Estimated by a model fitted to DFT

We ran ML-predicted r2SCAN+rVV10 on cubic SrTl (111) grown on trigonal Ti$_{3}$O (0001) and found that its ideal work of separation (W$_{sep}$) is 2.42 J m-2. We ran ML-predicted r2SCAN+rVV10 on hexagonal YCu$_{5}$ (0001) grown on trigonal MgO$_{2}$H$_{2}$ (0001) (remark: this method failed a lab check: work of separation) and found that its ideal work of separation (W$_{sep}$) is 0.88 J m-2.